Surrogate-model predictions

We ran estimated r2SCAN+rVV10 on ZnGeN<sub>2</sub>(010) on top of LaTaO<sub>4</sub>(001) and found that its separation work is 0.97 J m⁻².

When the cubic rubidium hexachloroplatinate (111)/tetragonal Zr₃GeO₈(001) interface is calculated with estimated r2SCAN+rVV10, the separation work is 0.28 J m⁻².

We ran estimated r2SCAN+rVV10 on Cu<sub>3</sub>AsS<sub>4</sub>(010) on top of ZrS<sub>2</sub>(0001) and found that its separation work is 0.36 J m⁻².

When Mo<sub>2</sub>N(001) on top of SrGa<sub>4</sub>(112) is calculated with estimated r2SCAN+rVV10, the separation work is 2.71 J m⁻².